# Values estimated by a neural network (not simulated directly)

With ML-HSE06 on a learned potential's paths, we obtain for Ga vacancy migration in ordered In0.5Ga0.5P (P3m1) (ion charge: 2, path: the easiest) a migration barrier Em of 1.83 eV.

Calculations on a (0 0 1) slab of AuAgFe (P4mm) with ML-RPBE yield a DFT-RPBE CO adsorption energy of -0.19 eV.

Calculations on the Si(111)/Co2Si interface, with interfacial La with ML-r2SCAN meta-GGA yield an energy per unit interface area of 0.08 J/m2.

With ML-r2SCAN+rVV10 with HSE06 band edges, we obtain for the cubic ZrN(100)/orthorhombic Si2N2O(100) interface, fit 2 (remark: this method failed a lab check) an n-type Schottky barrier height of 3.42 eV.

With ML-r2SCAN meta-GGA, we obtain for InCdS2 (Pca2_1) a shear modulus μ of 14.6 GPa.

With ML-r2SCAN meta-GGA, we obtain for a neutral O vacancy in Rb2Tl4O7 (P-31m) (O-rich) a defect formation enthalpy ΔHf of 1.33 eV.

With ML-r2SCAN meta-GGA, we obtain for MnB4O7 (P6_3/mcm) an optical dielectric constant calculated with r2SCAN of 3.16.

With ML-r2SCAN+rVV10, we obtain for Al4SiSb2Te (I-42m) a mean κ_lat at 300 K with no phonon–isotope scattering (r2SCAN phonon BTE) of 24.9 W/m·K.

With ML-r2SCAN meta-GGA, we obtain for Ag3CoLaGe4 (P4_2/mmc) a shear modulus μ of 35.5 GPa.

With ML-r2SCAN+rVV10 with HSE06 band edges, we obtain for a Pb-on-S antisite in Pr2PbSi2S8 (Cc) (remark: further charges may be stable; 4f levels left out) a (0/+1) level relative to the valence band maximum of 2.07 eV.

With ML-r2SCAN meta-GGA, we obtain for Tb2SrTe4 (Pnma) an optical dielectric constant calculated with r2SCAN of 7.67.

With ML-r2SCAN meta-GGA, we obtain for SnCoW (Ama2) a shear modulus μ of 70 GPa.

Calculations on the 4H-SiC(000-1)/MgY interface with ML-r2SCAN with HSE06 band edges (remark: this method failed a lab check) yield an n-type Schottky barrier height of 1.81 eV.

With ML-r2SCAN with HSE06 band edges, we obtain for the O-terminated diamond(100)/ScNi2 interface (remark: this method failed a lab check) an n-type Schottky barrier height of 3.71 eV.

With ML-r2SCAN+rVV10, we obtain for a (2 0 -3) slab of Al7Pd4Sc3 (C2/m) a surface energy γ of 1.68 J/m2.

Calculations on Co on Ga's site in GaAlSb2 (R3m) (in the growth that favours it most) with ML-r2SCAN+rVV10 with HSE06 band edges (remark: further charges may be stable) yield a formation energy (EF = Eg/2) of 1.53 eV.

Calculations on a (0 1 0) slab of ordered Zn0.25Cd0.75O (Pmn2_1) with ML-r2SCAN meta-GGA yield a surface energy γ of 0.94 J/m2.

With ML-HSE06 hybrid DFT, we obtain for double perovskite TaInCa2O6 an optical permittivity ε_opt of 3.92.

Calculations on Ge/Ga0.6875In0.3125As, strained to InP (001) with ML-HSE06 with spin–orbit coupling (remark: this method failed a lab check) yield a ΔEc (In0.3125Ga0.6875As relative to Ge) of -0.09 eV.

With ML-r2SCAN meta-GGA, we obtain for Li3CdTl2 (P4/mmm) an ωp of 7.52 eV.

With ML-r2SCAN meta-GGA, we obtain for ScCe2S3 (P-3m1) a bulk modulus K of 86 GPa.

Calculations on Cmc21 SrBi2Ta2O9(100) on R3m GeTe(11-20) with ML-r2SCAN+rVV10 (remark: this method failed a lab check) yield a work of separation of 0.74 J/m2.

With ML-DFT-LDA, we obtain for the (110) surface of Ta2Pd (Fmmm) a work function φ of 4.70 eV.

Calculations on an As-on-Sn antisite in SnBe2SiAs4 (I-4) with an ML model of the study of a defect (r2SCAN, against HSE06's band edges) (remark: further charges may be stable) yield a defect formation energy E_f (EF at midgap, most favorable chemical potentials) of 0.85 eV.